Compound & Functional & Remark & Energy of formation [eV atom⁻¹] \\
\hline
non-crystalline Si$_{15}$Mg$_{12.6}$Y$_{11.9}$O$_{60.5}$ & ML-r2SCAN & a learned potential made the glass & -3.2 \\
non-crystalline Si$_{25.3}$Ta$_{5.9}$Sr$_{1.6}$O$_{67.1}$ & ML-r2SCAN & a learned potential made the glass & -2.9 \\
non-crystalline Si$_{24.1}$Al$_{13.6}$O$_{49.9}$N$_{12.5}$ & ML-r2SCAN & a learned potential made the glass & -2.5 \\
non-crystalline Si$_{17.1}$Y$_{9.8}$Ti$_8$O$_{65}$ & ML-r2SCAN & a learned potential made the glass & -3.2 \\
non-crystalline Sr$_{20.8}$Al$_{13.9}$Si$_{4.3}$Y$_{4.3}$O$_{56.7}$ & ML-r2SCAN & a learned potential made the glass & -3.2 \\
non-crystalline Ti$_{15.1}$Si$_{13.3}$Mg$_{7.5}$O$_{64.2}$ & ML-r2SCAN & a learned potential made the glass & -3.0 \\
non-crystalline Mg$_{25.7}$Si$_{11.6}$Al$_{5.6}$O$_{57.2}$ & ML-r2SCAN & a learned potential made the glass & -2.9 \\
amorphous Ge21As7Se72 & ML-r2SCAN+D3 & a learned potential made the glass & -0.1 \\
amorphous As oxide & ML-r2SCAN & a learned potential made the glass & -1.8 \\
a-Si-Ti-O (cation ratio Si:Ti = 87:13) & ML-r2SCAN & a learned potential made the glass & -2.9 \\
non-crystalline gallium-arsenic-sulfur (9 at.% Ga, 16 at.% As and 75 at.% S) & ML-r2SCAN+D3 & a learned potential made the glass & -0.1 \\
non-crystalline Si$_{27.9}$Y$_{9.7}$Ti$_{1.2}$O$_{38.6}$N$_{22.7}$ & ML-r2SCAN & a learned potential made the glass & -2.4 \\